Q: What does ML-r2SCAN and r2SCAN+rVV10 give for triclinic Ga4In4Sr8Se5S15 [P-1, No. 2]?
A: The electronic permittivity is 5.37.

Q: What does ML-DFT-r2SCAN give for orthorhombic InLaMgNi [Pmmm, No. 47]?
A: The shear modulus is 27.1 GPa.

Task: estimate the ML-DFT-HSE06 result for Ca substituting for Sn in hexagonal SnCuLa3Se7 [P6_3, No. 173] (remark: further charges may be stable).
Answer: transition level above valence band (+1/0) 0.26 eV

Q: What does ML-DFT-r2SCAN give for cubic AlV6As [Pm-3, No. 200]?
A: The bulk modulus is 185 GPa.